ML-r2SCAN gives GaBa3N3H2 (P-1, #2) a hole DOS mass mdh of 3.37 m0.

ML-r2SCAN+rVV10 gives MnRb2Te2 (Ibam, #72) a hole DOS mass mdh of 7.3 m0.